These calculated values have been blurred a little, so none is exact

bixbyite In2O3 (Ia-3), complex of the C-on-O substitution and a single F atom replacing O at nearest-neighbour separation / approximate HSE06 / association energy for C_O(+2) + F_O(+1) + 2 e⁻ → C_O–F_O(+1): 0.32 eV
4H-silicon carbide, complex of an interstitial fluorine atom and a vanadium-on-silicon substitution / approximate DFT-HSE06 / pair binding energy (vanadium_Si¹⁻ + Fᵢ¹⁻ -> (vanadium_Si–Fᵢ)²⁻, positive = bound): 0.21 eV